Fm-3m MgO(100) on C2/m AlNbO4(20-1); ML-r²SCAN+rVV10 with HSE06 band edges; ΔE_v (film relative to the substrate): -0.18 eV
potassium hexachlorotellurate(IV) (Fm-3m, cubic); ML-r²SCAN+rVV10 (remark: without LO-TO splitting); highest phonon wavenumber at q = 0 (without LO–TO splitting): 292 1/cm